Estimates from a network trained on simulations for real and hypothetical materials (not simulated directly)

Within ML-DFT-r2SCAN, a neutral Nb vacancy in SrNb4O11 in P6322 (Nb-rich) is found to have a defect formation energy of 14.12 eV. Within ML-r2SCANh, KRbH2I2F2 in C2 (remark: without LO-TO splitting) is found to have a maximum zone-center phonon frequency (no LO-TO splitting) of 2346 cm-1. Ca2BeSbP in P21/m (at 300 K) was studied in ML-r2SCAN+rVV10, where its kL (no isotope scattering) equals 3.9 W/m-K. Within ML-HSE06 + spin-orbit coupling, In0.625Ga0.375P/Al0.5Ga0.5As0.5Sb0.5 on GaAs(001) (remark: this method failed a lab check) is found to have a hole barrier from In0.625Ga0.375P into Al0.5Ga0.5As0.5Sb0.5 of -0.83 eV. InAlP2 (001) covered by NbCr2 was studied in ML-DFT-r2SCAN, where its γ_int equals 0.24 J m-2. AgAlS2 (103) [I-42d] on an InP (110) [F-43m] substrate was studied in ML-r2SCAN+rVV10 with HSE06 band edges, where its hole barrier from AgAlS2 into InP equals -0.79 eV. SnScHfAg in F-43m was studied in ML-DFT-r2SCAN, where its E_f equals -0.26 eV/atom. A Ti atom occupying a W lattice site in WSe2 in P63/mmc was studied in ML-DFT-HSE06 (remark: further charges may be stable), where its (0/1-) defect level above the top of the valence band equals 0.30 eV.